Estimated by a model fitted to DFT

{"formula": "monoclinic ZrO2", "sg": "P21/c", "case": "P on O's site next to interstitial Ni", "xc": "ML-estimated HSE06", "remark": "shallow levels aren't counted", "+8/+7 thermodynamic level (from VBM) [eV]": 0.42}